Estimates, from a fitted model

compound | ML-estimated bandgap [electronvolts]
CsScBiSe3: 0.98
Li0.37Cu1.63ZnSnS4: 1.55
ZnGa2SiSe6: 2.70
PbTe0.6Se0.4 (Fm-3m): 0.24
KScS0.4Se1.6O6: 5.27
SnTe0.2Se0.8: 0.54
Te2Ir3Se7Br8.5Cl1.5: 1.45
P2Pd3O8: 2.44
Zr0.981Hf0.019S1.5Se0.5: 1.54
In2GeOs2PbSe10: 1.04
Na3BSe3: 2.89
K2Bi8S12.9Se0.1: 1.06
YNb2AgO7: 3.24
Mn2SnBr6S: 2.33
Na2Ga2SiS6: 3.64
triclinic Er2NiMn4O12 (P-1, no. 2): 1.36
LaBr0.94Cl0.06O: 5.41
LiCoHTeO5: 2.86
Ag2Al2TeSe3: 2.42
Ba2MgInP3: 1.13
Tm0.05LaCr0.95S2Se: 0.91
Be0.99Ni0.01O: 8.73
In0.3Ga0.7As0.21P0.79: 1.99
EuCdGe0.9Sn0.1Se4: 2.18